Estimated by a model fitted to DFT

I4/mmm In(101) on Pnma LaYO3(001) / ML-estimated r2SCAN+rVV10 (remark: this method failed a lab check: work of separation) / work of separation (WoS): 0.91 J m⁻²
Rb₃AuO (100) (Pm-3m)/BaI₂ (100) (Pnma) junction / ML-estimated r2SCAN+rVV10 / work of separation (WoS): 0.72 J m⁻²
Ge₂ON₂ (110) (Cmc2₁)/BaSiN₂ (010) (Cmce) junction / ML-estimated r2SCAN+rVV10 / work of separation (WoS): 1.09 J m⁻²
Ag (100) (Fm-3m)/Rb₂HgO₂ (001) (I4/mmm) junction / ML-estimated r2SCAN+rVV10 (remark: this method failed a lab check: work of separation) / work of separation (WoS): 0.33 J m⁻²
LaRu₂ (100) (Fd-3m)/Ba₂NF (10-14) (R-3m) junction / ML-estimated r2SCAN+rVV10 (remark: this method failed a lab check: work of separation) / work of separation (WoS): 1.77 J m⁻²
IrO₂ (110) (P4₂/mnm)/RbYS₂ (10-11) (R-3m) junction / ML-estimated r2SCAN+rVV10 (remark: this method failed a lab check: work of separation) / work of separation (WoS): 0.51 J m⁻²
Co (111) (Fm-3m)/Sr₄As₂O (001) (I4/mmm) junction / ML-estimated r2SCAN+rVV10 (remark: this method failed a lab check: work of separation) / work of separation (WoS): 1.17 J m⁻²
NbIr₃ (100) (Pm-3m)/Pd₃S (001) (Cmcm) junction / ML-estimated r2SCAN+rVV10 / work of separation (WoS): 3.91 J m⁻²
PtCoO₂ (01-12) (R-3m)/AlNbO₄ (001) (C2/m) junction / ML-estimated r2SCAN+rVV10 (remark: this method failed a lab check: work of separation) / work of separation (WoS): 1.19 J m⁻²
I41/amd NbBO4(110) on P63/m PrBr3(11-20) / ML-estimated r2SCAN+rVV10 / work of separation (WoS): 0.22 J m⁻²
LaCu₂ (0001) (P6/mmm)/TaSi₂ (0001) (P6₄22) junction / ML-estimated r2SCAN+rVV10 / work of separation (WoS): 3.52 J m⁻²
Pm-3m ScAl3(110) on Cmmm Ta5B6(010) / ML-estimated r2SCAN+rVV10 / work of separation (WoS): 3.58 J m⁻²
ZrSi₂ (021) (Cmcm)/CaF₂ (110) (Fm-3m) junction / ML-estimated r2SCAN+rVV10 (remark: this method failed a lab check: work of separation) / work of separation (WoS): 0.37 J m⁻²
Fm-3m ScS(100) on P6/mmm YCu5(10-10) / ML-estimated r2SCAN+rVV10 / work of separation (WoS): 1.46 J m⁻²
Cu₃VS₄ (110) (P-43m)/La₂Zr₂O₇ (110) (Fd-3m) junction / ML-estimated r2SCAN+rVV10 / work of separation (WoS): 0.79 J m⁻²
Ti₂AlN (10-10) (P6₃/mmc)/Ti₃B₄ (001) (Immm) junction / ML-estimated r2SCAN+rVV10 / work of separation (WoS): 2.64 J m⁻²
Ir (111) (Fm-3m)/Hf₂Ge (211) (I4/mcm) junction / ML-estimated r2SCAN+rVV10 / work of separation (WoS): 5 J m⁻²
Fm-3m Au(111) on Pnma CaH2(011) / ML-estimated r2SCAN+rVV10 (remark: this method failed a lab check: work of separation) / work of separation (WoS): 1.2 J m⁻²
Pm-3m HoTl(110) on P-3m1 PtTe2(0001) / ML-estimated r2SCAN+rVV10 / work of separation (WoS): 1.33 J m⁻²
Fd-3m LiGa(100) on I23 Bi12GeO20(100) / ML-estimated r2SCAN+rVV10 (remark: this method failed a lab check: work of separation) / work of separation (WoS): 1.56 J m⁻²
Sr (10-10) (P6₃/mmc)/FeCo (110) (Pm-3m) junction / ML-estimated r2SCAN+rVV10 / work of separation (WoS): 2.28 J m⁻²
SrZrN₂ (10-14) (R-3m)/LaAlO₃ (100) (Pm-3m) junction / ML-estimated r2SCAN+rVV10 / work of separation (WoS): 1.24 J m⁻²
Cmcm YBO3(100) on I-4 BPO4(100) / ML-estimated r2SCAN+rVV10 / work of separation (WoS): 0.83 J m⁻²
LiCl (100) (Fm-3m)/Ca₂Nb₂O₇ (110) (Fd-3m) junction / ML-estimated r2SCAN+rVV10 / work of separation (WoS): 0.57 J m⁻²